# Predictions of a model fitted to DFT (not first-principles results)

[ML-r²SCAN] hexagonal Ba3H3IrSi3 (P63/m), calculated at 300 K: lattice contribution to thermal conductivity in the isotopically pure limit = 2.51 W m⁻¹ K⁻¹
[ML-r2SCAN with HSE06 band edges] orthorhombic B2C2Mg (Cmce), Li(Mg) defect (remark: further charges may be stable): charge-state transition level (0/−) referenced to the VBM = 0.04 eV
[ML-r2SCAN+rVV10] triclinic AsS3Sr (P1), temperature: 300: mean κ_lat at 300 K with no phonon–isotope scattering (r2SCAN phonon BTE) = 0.61 W m⁻¹ K⁻¹
[ML-r²SCAN] rhombohedral Ga2Hf5 (R-3m): G-modulus = 52 GPa
[ML-DD-r2SCANH with spin-orbit coupling] trigonal InNbO6Sn (P312): predicted VBM–CBM gap = 4.75 eV
[ML-r2SCAN with HSE06 band edges] monoclinic CaEuRb2Sb2 (C2), Ca(Eu) defect, at the allowed chemical potentials that minimize its formation energy (remark: further charges may be stable): midgap formation energy = 0.18 eV
[ML-HSE06 + SOC] ZnSe/Si0.0625Ge0.9375 on Si0.5Ge0.5(001) (remark: this method failed a lab check): hole barrier from the first layer into the second layer = -1.46 eV
[ML-r²SCAN] tetragonal In4MnSc5 (P4/mmm): predicted VBM–CBM gap = 0.00 eV
[ML-r2SCAN with HSE06's shift] amorphous Al64Zr23Si13 oxide (remark: a learned potential made the glass; this method failed a lab check): predicted Tauc gap = 5.60 eV
[ML-r2SCAN+rVV10 with HSE06 band edges] single-layer SnO/Al (111) (remark: this method failed a lab check): φ_Bn = 1.57 eV
[ML-r²SCAN] triclinic F18Sr2Zn7 (P-1): static dielectric constant ε_0 = 10.0
[ML-r²SCAN] (110) cubic N3Si surface (Fm-3m): E_surf = 0.36 J m⁻²